crystal  space group  case  functional  remark  result
amorphous In22As78  -  -  ML-r²SCAN with HSE06's shift  a learned potential made the glass; this method failed a lab check  predicted optical band gap E_g from the Tauc plot 0.79 eV
Zn4GaAl  Pmmm  (001) surface  ML-r2SCAN  -  WF 4.25 eV
Cs₂Li₆MnCoBr₁₃  I4mm  -  ML-r²SCAN+U+rVV10  -  hole mass 2.55 m0
NbSi₃Ir₆  P3̄1m  -  ML-r2SCAN  -  bulk modulus B 283 GPa
MgSb₄Se₇  P3̄m1  -  ML-r²SCAN+rVV10  -  bulk modulus B 37.4 GPa
AgBa3CaSiTe4  I-4  -  ML-r2SCAN  -  shear elastic modulus 15.8 GPa
monolayer GaTe contacted by Ru (0001)  -  -  ML-r²SCAN+rVV10 with HSE06 band edges  this method failed a lab check  n-SBH 0.75 eV
LiPb₂InBr₆  R3  -  ML-HSE06  -  predicted band gap E_g 3.10 eV
non-crystalline Mg₀.₄₆Si₀.₃₂Zr₀.₂₂O₁.₅₄  -  -  ML-r²SCAN+rVV10  a learned potential made the glass  Young's modulus of elasticity 111 GPa
BaB₄S₇(010)  Pmn2₁  -  ML-r²SCAN+rVV10  -  ionization energy 5.22 eV
Hf₃Ti₂CoSn₃Pb₃O₁₈  P4̄  -  ML-r²SCANh  -  high-frequency dielectric constant 5.30
AlVO₄  P2₁/c  neutral O vacancy defect (Va_O), O-rich  ML-r2SCAN  -  formation energy 4.82 eV
AgTlSe₂  R3̄m  -  ML-r2SCAN  -  average linear thermal expansion coefficient at room temperature 24.3 10⁻⁶/K
KSr₃LaVWN₇  P1̄  -  ML-r2SCAN  -  bulk modulus B 74 GPa
non-crystalline Zr₀.₄₃Li₀.₂₄Ba₀.₂₁Y₀.₁₂O₁.₃₇  -  -  ML-r²SCAN+rVV10  a learned potential made the glass  dens. 4.96 g cm⁻³
Na (110)/ZrN (110) interface  -  -  ML-r²SCAN+rVV10  this method failed a lab check  ideal work of separation 1.48 J/m^2